Within ML-r²SCAN, amorphous (Sc2O3)0.8(Ta2O5)0.2 (remark: a learned potential made the glass) is found to have a predicted gap with tail states of 3.88 eV.
Within ML-r²SCAN, TaRhP (#189) is found to have a shear modulus of 89 GPa.
A manganese-on-potassium substitution (MnK) in KGe3P3 (#26) was studied in an ML model of the study of a defect (r2SCAN, against HSE06's band edges) (remark: further charges may be stable), where its defect's formation energy in mid-gap, under the growth that favours it equals 1.58 eV.
Within ML-r2SCAN+rVV10, amorphous C55H45 (mass density 2.627 g cm⁻³) (remark: a learned potential made the glass) is found to have a formation energy of 0.27 eV/atom.
ML ZrNCl on an Ag(111) electrode was studied in ML-r2SCAN+rVV10 with HSE06 band edges (remark: this method failed a lab check), where its electron barrier equals 0.12 eV.
amorphous Si9As25Se31S35 (at.%) was studied in ML-r2SCAN+D3 (remark: a learned potential made the glass), where its predicted gap without tail states equals 2.04 eV.
Within ML-r²SCAN, C10H8N2S (#2) is found to have a predicted band gap of 2.71 eV.
ScHfBeCu (F-43m) was studied in ML-r²SCAN, where its bulk modulus equals 107 GPa.
Within ML-r²SCAN, Ge solute in Cu at 900 K is found to have a free energy of segregation to grain boundaries of -0.37 eV.
A hydrogen interstitial defect (H_i) in VS3 (#11) was studied in an ML model of the study of a defect (r2SCAN+rVV10, against HSE06's band edges) (remark: further charges may be stable), where its defect's formation energy in mid-gap, under the growth that favours it equals 1.40 eV.
K2MnInF6 (#225) was studied in ML-r2SCAN+U, where its hole mass equals 1.62 m_e.
Within ML-r2SCAN+rVV10, C26H28Cl2CuN4Te4 (#2) is found to have a hole mass of 11.9 m_e.
Mg3CaS4 (#65) (for T = 300 K) was studied in ML-r2SCAN+rVV10, where its isotopically pure lattice thermal conductivity equals 7.4 W/(m K).
Within ML-r2SCAN with hybrid band edges, a-HoPrO3 on GaN (remark: a learned potential made the glass; this method failed a lab check; 4f levels left out) is found to have an electron barrier of 1.40 eV.
Within ML-r²SCAN, HgIn3 (#139) is found to have a shear modulus of 5.2 GPa.
Within ML-r²SCAN, SrNb(BO3)2 (#2) is found to have a shear modulus of 41.0 GPa.
Im-3m Nb(110) on Fm-3m Li3Sb(100) was studied in ML-r2SCAN+rVV10 with HSE06 band edges (remark: this method failed a lab check), where its electron barrier equals 0.28 eV.
Within ML-r²SCAN, TiMg3Ca12C4P12 (#229) is found to have a phonon-limited resistivity at 300 K of 95 μΩ cm.
Within ML-r2SCAN+rVV10, C2H6BeO6 (#61) is found to have a mean electron mass of 5.7 m_e.
Within ML-r2SCAN+rVV10, a KHo6AsS11(100) slab (#2) is found to have a surface energy of 0.47 J/m2.
Within ML-r²SCAN, the (001) surface of GdCu2Si2 (P1) is found to have a surface energy of 1.59 J/m2.
Pm-3m BaNbO3(110) deposited on I41/amd ZrSiO4(110) was studied in ML-r2SCAN+rVV10 with HSE06 band edges (remark: this method failed a lab check), where its electron barrier equals 1.44 eV.
CsLu2CuTe4 (Cmcm) was studied in ML-r²SCAN, where its mean electron mass equals 0.50 m_e.
Gd on Ba's site in Ba2Si3O8 (P21/c) (in the growth that favours it most) was studied in ML-r2SCAN with HSE06 band edges (remark: further charges may be stable), where its formation energy with Fermi level in mid gap equals -0.27 eV.